Q: What does ML-r²SCAN give for the (331) surface of Ba6Sr2Au (space group Fm-3m)?
A: The vacuum work function is 2.42 eV.

Task: estimate the ML-r²SCAN result for the (151) surface of Y2MnNiGe4 (space group Amm2).
Answer: vacuum work function 3.97 eV